Machine-learning estimates, not calculations

cubic iridium(111)/3C-Ag(110) interface | surrogate r2SCAN+rVV10 | work of separation 2.9 J/m²
Fm-3m ThGe(100) on I4/mmm MoSi2(001) | surrogate r2SCAN+rVV10 | work of separation 2.2 J/m²